Properties predicted by machine learning.

According to ML-r2SCAN meta-GGA, CuRuSe3 (C2/m) has a 450 nm reflectance of 45.7 %. According to ML-r2SCAN+U, CaO4Zn3 (Pm-3n) has a heat capacity per unit mass at constant volume and 298 K of 0.547 kJ/(kg K). According to ML-r2SCAN+U and PBEsol+U, AuCa3CdO13Ru2Ta (P-1) has a lattice contribution to the permittivity ε_latt of 25.9. According to ML-r2SCAN shifted to the HSE06 gap, AsBiCu2O6 (Pnma) has an optical absorption edge at 1 μm⁻¹ (direct transitions only) of 3.68 eV. According to ML-r2SCAN meta-GGA, Cr31S32 (Cm) has a net magnetic moment μ of 0.001 μB/atom. At the ML-r2SCAN meta-GGA level, La7Pd2Zn2 (Imm2) shows a net magnetic moment μ of 0.007 μB/atom. At the ML-r2SCAN meta-GGA level, S8SeTi3 (P-1) (at T = 300 K) shows a frequency at which the normalised accumulated lattice thermal conductivity reaches 50% of 50.6 cm-1. According to ML-r2SCAN+rVV10, Rb8Sr4Ca3HfBi8 (P-1) (at 300 K) has a median lifetime of heat-carrying phonons of 11.3 ps. At the ML-r2SCAN meta-GGA level, Ag5Ca4CuGa4Mg (P4/nmm) shows an Im ε_inter at ħω = 2 eV of 8.9. At the ML-r2SCAN meta-GGA level, ZnSc6Se3S2 (C2/m) shows a 650 nm reflectance of 48.4 %. At the ML-r2SCAN meta-GGA level, Ga5MgTc (P4/mmm) shows a width of the photon-energy range with hyperbolic dispersion of 0.000 eV. At the ML-r2SCAN meta-GGA level, EuMnOSe (P63mc) (at T = 300 K) shows a median lifetime of heat-carrying phonons of 13.9 ps. According to ML-r2SCAN+rVV10, R-3m RbLuSe2(0001) on top of P42/nmc ZrO2(001), fit 3 has an interfacial dipole shift of -1.88 eV. According to ML-HSE06 hybrid DFT, a nitrogen interstitial (N_i) in Mg6N6SiZn (P-1) (remark: further charges may be stable) has an E_CBM - E(0/-) of 0.94 eV. According to ML-r2SCAN + spin-orbit coupling, RbNaAg2Cl4 (I222) has a conduction band spin-splitting energy of 0.0 meV. At the ML-r2SCAN meta-GGA level, Zr5Mn4Sc (P4/mmm) shows a lowest of the three principal unscreened plasma energies of 1.62 eV. According to ML-r2SCAN meta-GGA, BeS2Zn (Pna21) (at T = 300 K) has a percentage of lattice thermal conductivity from wave-like tunnelling of 0.8. At the ML-r2SCAN meta-GGA level, Al3Ge2IrMg4Zn2 (Cm) shows an Im ε_inter at ħω = 1.25 eV of 22.6. According to ML-r2SCAN meta-GGA, MoO6Sr3 (R-3) has a crystallographic density Dx of 4.75 g/cm^3. At the ML-r2SCAN meta-GGA level, Ca3Ga4Ge (Pbcm) shows a maximum plasma frequency of 3.13 eV. According to ML-r2SCAN meta-GGA, Na3O11ThV3 (P-1) has a Pugh's ductility index (B/G) of 2.10. According to ML-r2SCAN meta-GGA, Co4Cu2GePt9 (P21) has a transverse sound velocity of 2.13 km/s. According to ML-r2SCAN meta-GGA, Ce2O8PaY (I-4m2) has an elastic stiffness constant C44 of 63.5 GPa. According to ML-r2SCAN meta-GGA, CrGaIrTi (I4mm) has a Young's modulus of elasticity of 228 GPa. According to ML-r2SCAN meta-GGA, As2RhSc6 (P-62m) has an elastic stiffness constant C44 of 58.6 GPa. At the ML-r2SCAN meta-GGA level, HMnN4Ti4 (R3m) shows an absolute DOS spin polarization at EF of 0.7 %. According to ML-r2SCAN meta-GGA, CrO8Pt3 (P63mc) (at T = 300 K) has a Γ_4ph as a percentage of Γ_total for heat-carrying phonons of 1.90. According to ML-r2SCAN+rVV10, Bi2Re4S8Se3 (R3m) has a phonon free energy at 1000 K of -340 meV per atom. According to ML-r2SCAN meta-GGA, Bi2LaNa3S6 (C2/m) has a phonon free energy at 200 K of 1.2 meV per atom. At the ML-r2SCAN meta-GGA level, AuNiZr (I4mm) shows an Im ε_inter at ħω = 5 eV of 10.9. At the ML-r2SCAN+U level, Ga4Mo5O20Sr2 (Cmme) shows a predicted change in band gap per unit volumetric strain of 0.75 eV. At the ML-r2SCAN+U level, Ba7Cr2O23SrZr6 (P1) shows an E(next same-spin CB) − E(lowest CB) of 0.09 eV.